compound & symmetry & case & theory & remark & result \\
\hline
junction between Al$_{x}$Ga$_{1-x}$N (x = 0.625) and In$_{0.25}$Al$_{0.6875}$Ga$_{0.0625}$N, pseudomorphic on ZnO(0001) & - & - & ML-HSE06 + spin-orbit coupling & this method failed a lab check & VBM of Al$_{0.625}$Ga$_{0.375}$N relative to In$_{0.25}$Al$_{0.6875}$Ga$_{0.0625}$N -0.1 eV \\
junction between Hg$_{x}$Zn$_{1-x}$Se (x = 0.3125) and InP, pseudomorphic on In$_{0.875}$Al$_{0.125}$As(001) & - & - & ML-HSE06 + spin-orbit coupling & this method failed a lab check & CBM of InP relative to Hg$_{0.3125}$Zn$_{0.6875}$Se 0.3 eV \\
P6/mmm MgB2(0001) on Fm-3m Mg2Si(111) & - & - & ML-r2SCAN+rVV10 & this method failed a lab check & work per unit area to separate the interface into two free surfaces 2.2 J m⁻² \\
ZnS(001) covered by MoB & - & - & ML-r²SCAN & - & interfacial energy γ 1.9 J m⁻² \\
rhombohedral CdAcPO & R$\bar{3}$m, #166 & (10$\bar{1}$10) facet, from the bulk band edges & ML-HSE & - & E$_{vac}$ − E$_{VBM}$ 4.2 eV \\
a-Ga–Ge–Te–S (33 at.% Ga, 13 at.% Ge, 40 at.% Te and 14 at.% S) & - & - & ML-r²SCAN & a learned potential made the glass & static dielectric constant 16 \\
A15 tungsten & - & single tellurium impurity atom & ML-r²SCAN & - & solution energy relative to the elemental solute 3.0 eV \\
Ti3Se2S4 & P3m1 & (11-20) surface & ML-RPBE & - & E$_{ads}$(H) from RPBE -0.2 eV \\
c-BN(110) covered by Ti & - & - & ML-r²SCAN & - & interfacial energy γ 0.9 J m⁻² \\
monoclinic Zn$_{8}$N$_{8}$H$_{16}$BrF$_{7}$ & P2$_{1}$, #4 & - & ML-r²SCAN & - & static ε$_{r}$ 5.0 \\
AlP(001) covered by TiIr & - & - & ML-r²SCAN & - & interfacial energy γ 0.8 J m⁻² \\
amorphous Co50Ga32Lu18 oxide & - & - & ML-r²SCAN & a learned potential made the glass & static dielectric constant 13 \\
orthorhombic lithium aluminum selenide & Pna2$_{1}$, #33 & - & ML-r²SCAN & without LO-TO splitting & highest Γ-point phonon frequency 406 cm^-1 \\
monoclinic AlInCdSiAs$_{4}$ & Pc, #7 & - & ML-r2SCANh & - & optical dielectric constant 10 \\
orthorhombic WNb$_{2}$TaSe$_{8}$ & Imm2, #44 & - & ML-HSE & - & predicted E$_{gap}$ 0.0 eV \\
rhombohedral CaCuSiGePd & R3m, #160 & - & ML-r²SCAN & - & Drude plasma frequency 5.7 eV \\
FeNiSi2 & P21 & (101) surface & ML-r²SCAN & - & electron work function 5.0 eV \\
a-ZrO$_{2}$/Al$_{3}$W interface, interfacial oxygen 2 nm⁻² & - & - & ML-r²SCAN & a learned potential made the glass & work of separation W$_{sep}$ without relaxation 2.6 J m⁻² \\
a-Al$_{2}$O$_{3}$/largely disordered IrLu interface & - & - & ML-r²SCAN & a learned potential made the glass; this method failed a lab check & effective work function 3.5 eV \\
amorphous zinc tin zirconium oxide (Sn/(Zn+Sn+Zr) = 0.35, Zr/(Zn+Sn+Zr) = 0.21) & - & - & ML-r2SCAN with HSE06's shift & a learned potential made the glass; this method failed a lab check & predicted optical band gap (Tauc) 3.1 eV \\
V & Im-3m & dilute Si solute & ML-r²SCAN & - & solution energy relative to the elemental solute -1.6 eV \\
monoclinic Zn$_{6}$VTa$_{2}$Y$_{10}$O$_{28}$ & P2$_{1}$, #4 & - & ML-r2SCAN+U & - & formation energy from the elements -3.2 eV/atom \\
hexagonal Th$_{5}$C$_{2}$N$_{4}$ & P6$_{3}$cm, #185 & - & ML-HSE & - & predicted E$_{gap}$ 0.8 eV \\
monoclinic C$_{8}$H$_{15}$F$_{3}$N$_{4}$O$_{4}$ & P2$_{1}$, #4 & (100) facet & ML-r2SCAN+rVV10 & - & specific surface energy 0.2 J m⁻² \\
amorphous Fe44Sr36H20 at 2.285 g/cm³ & - & - & ML-r2SCAN+rVV10 & a learned potential made the glass & Young's modulus 47 GPa \\
a-Ti–As–P–Se (21 at.% Ti, 25 at.% As, 12 at.% P and 42 at.% Se) & - & - & ML-r2SCAN with HSE06's shift & a learned potential made the glass; this method failed a lab check & predicted optical band gap (Tauc) 1.4 eV \\
monoclinic Al$_{2}$Be$_{3}$C$_{3}$ & Cm, #8 & - & ML-r²SCAN & - & shear modulus 155 GPa \\
monoclinic Ga$_{5}$O$_{2}$ & C2/m, #12 & - & ML-r2SCAN+rVV10 & - & B$_{0}$ 69 GPa \\
hexagonal InPdSr & P6$_{3}$/mmc, #194 & (10$\bar{1}$0) facet & ML-r²SCAN & - & electron work function 3.0 eV \\
monoclinic Ru$_{2}$Bi$_{2}$VAlGd$_{3}$S$_{9}$ & C2/m, #12 & vanadium-on-aluminum antisite & ML-DD-RSH-CAM & further charges may be stable & trap level E$_{t}$ − E$_{v}$ (0/1+) 0.0 eV \\
rhombohedral BaFe$_{2}$As$_{2}$O$_{8}$ & R$\bar{3}$, #148 & (0001) facet, from the bulk band edges & ML-r2SCAN+U & - & E$_{vac}$ − E$_{VBM}$ 3.9 eV \\
6H-SiC(000$\bar{1}$) covered by NbPtSi & - & - & ML-r²SCAN & - & interfacial energy γ 1.9 J m⁻² \\